# Properties predicted by machine learning for possibly hypothetical materials

Within ML-r2SCAN with HSE06 band edges, Se vacancy in AgCrSe2 (space group I-42d) (in the growth that favours it most) (remark: further charges may be stable) is found to have a formation energy with Fermi level in mid gap of 1.94 eV.
Within ML-DFT-r2SCAN, CeLu$_{2}$B$_{3}$ (space group No. 160) is found to have a mean linear thermal expansion at 300 K of 8.4 ppm/K.
Within ML-DFT-r2SCAN, Ba$_{5}$AgPd$_{4}$ (space group No. 123) is found to have a shear modulus of 14.5 GPa.
Within ML-DFT-r2SCAN, CaMo$_{2}$O$_{5}$ (space group No. 10) is found to have an estimated band gap of 0.00 eV.
Na$_{3}$ReNp$_{2}$N$_{6}$ (space group No. 2) was studied in ML-DFT-r2SCAN, where its hole mass equals 7.4 m_e.
Within ML-DFT-r2SCAN, BeCoHgSe$_{2}$S (space group No. 11) is found to have a bulk modulus of 50.2 GPa.
Within ML-r2SCAN+rVV10, the (010) face of thorium tritelluride (ThTe$_{3}$) (space group No. 63) is found to have a surface energy of 0.17 J/m2.
C$_{18}$H$_{28}$CoN$_{6}$O$_{12}$ (space group No. 2) was studied in ML-r2SCAN+rVV10, where its electron effective mass equals 10.9 m_e.
Zn$_{4}$BrGa$_{2}$ (space group No. 69) was studied in ML-DFT-r2SCAN, where its formation energy equals -0.05 eV/atom.
Within ML-DFT-r2SCAN, BaV$_{3}$Ge$_{3}$PbO$_{15}$ (space group No. 38) is found to have a shear modulus of 58 GPa.
amorphous Al14Sb13Ag58Te15 was studied in ML-r2SCAN+rVV10 (remark: a learned potential made the glass), where its Young's modulus equals 48.4 GPa.
Within ML-r2SCAN+U, WMnO3 (space group Pm) is found to have an estimated band gap of 0.93 eV.
Cu migration by the interstitial mechanism in ScCu4As2 (space group P42/mnm) (path: the easiest) was studied in ML-r2SCAN on a learned potential's paths, where its migration barrier equals 0.24 eV.
Ta2RuRh (space group I4/mmm) was studied in ML-DFT-r2SCAN, where its estimated band gap equals 0.00 eV.
The (411) face of tin dioxide (SnO$_{2}$) (space group No. 61) was studied in ML-DFT-r2SCAN, where its ionization potential equals 7.40 eV.
Within ML-DFT-r2SCAN, Tc2CoRu (space group Cmcm) is found to have a shear modulus of 169 GPa.